Output of a DFT surrogate for possibly hypothetical materials:

Compound; Space group; Case; Theory; Remark; Result
orthorhombic Cr₃N₄V; Cmc2₁, No. 36; (100) surface; ML-r2SCAN; -; WF 4.00 eV
Ag5Zn5Ga2; C2/m; -; ML-PBEsol; -; room-temperature resistivity 8.7 μΩ-cm
a-Ge₀.₇₁Mg₀.₂₉O₁.₇₁; -; -; ML-r2SCAN+rVV10; a learned potential made the glass; density 4.05 g/cm3
NiGa on InAlP2(001); -; -; ML-r2SCAN; -; interface energy 0.81 J m-2
cubic In₃SbTe₄V₃; Fd-3m, No. 227; -; ML-r2SCAN; -; bulk modulus K 55 GPa
C25H35NO4; P1; -; ML-r2SCAN; -; hole mass 16.6 mₑ
Mg3Fe2NiO4(BO3)2; Pbam; -; ML-r2SCAN+U; -; bulk modulus K 171 GPa
ReO₃/ZnS (001) interface; -; -; ML-r2SCAN; -; interface energy 0.01 J m-2